Predictions of a model fitted to DFT for known or invented materials (not calculations):

Compound, Symmetry, Method, Direct optical absorption onset E_onset at 1 μm⁻¹ [eV]
rhombohedral C20H18Br8I2N4O2, R-3m, ML-r²SCAN+rVV10 shifted to the HSE06 gap, 3.69